Source of all values: a machine-learned model estimating the named method's output, not calculations or measurements. Some random noise has been added.

Note on Sr occupying one Cd site next to substitutional As on the Te site in zinc-blende CdTe (remark: all defects neutral): binding energy with ML-HSE06 is 0.2 eV.
[ML-HSE06] The neutral-state binding energy for the Cd_Si substitutional defect directly beside N on the C sublattice in 4H-SiC is 3.47 eV.
Modelling one Au atom in an interstitial position adjacent to an extra Cu atom between lattice sites in anatase TiO2 with ML-HSE06, one finds that the binding energy (energy released when two neutral defects form a neutral pair) is 1.7 eV.
With the ML-HSE06 functional, the pairing energy (isolated neutral defects minus neutral pair, positive if bound) for the nearest-neighbour pair of C occupying one Al site and the Cr_Al substitutional defect in zinc-blende AlAs works out to 0.4 eV.
Based on ML-HSE06, the binding energy (cost of moving the two defects far apart, all species neutral) for a pair of adjacent defects in wurtzite BeO comprising Br occupying one O site and W substituting for Be is estimated at 0.2 eV.
For a complex of the As_N substitutional defect and Te occupying one N site at nearest-neighbour separation in wurtzite AlN, the binding energy (drop in energy from two distant neutral defects to one neutral pair) at the ML-HSE06 level of theory is about 0.4 eV.
System: the first-neighbour pair formed by a single S vacancy and the Ge_Zn substitutional defect in ZnS (F-43m); functional: ML-HSE06; binding energy (drop in energy from two distant neutral defects to one neutral pair): about 2.52 eV.
Our ML-HSE06 estimate of the pair stabilization energy (energy saved by combining two neutral defects into a neutral complex) for a single Cu interstitial paired with the Sb-on-O substitution at nearest-neighbour distance in α-Al2O3 is 4.8 eV.
The entry for the nearest-neighbour configuration of the Te_O substitutional defect and interstitial Li in θ-Al2O3 (remark: all defects neutral) records the ML-HSE06 binding energy as -0.4 eV.
In the ML-HSE06 description of the Ni adatom as a nearest neighbour of the Cr-on-W substitution in monolayer WS2, the defect-pair binding energy (all species neutral, positive for attraction) is 2.0 eV.
For the nearest-neighbour pair of substitutional Ta on the Hf site and one Au atom in place of a host Si atom in HfSiO4, the binding energy (cost of moving the two defects far apart, all species neutral) at the ML-HSE06 level of theory is 4.88 eV.
[ML-HSE06] The binding energy (cost of moving the two defects far apart, all species neutral) for the nearest-neighbour pair of the Se-on-O substitution and a single H atom replacing O in rock-salt MgO is about 0.26 eV.
For AlAs (F-43m) containing substitutional Cl on the As site and Si on the As sublattice as nearest neighbours, ML-HSE06 gives the neutral complex binding energy as 1.64 eV.
System: the nearest-neighbour configuration of one Zr atom in an interstitial position and Zr substituting for Sr in SrTiO3 (I4/mcm) (remark: all defects neutral); functional: ML-HSE06; defect-defect binding energy: 2.24 eV.
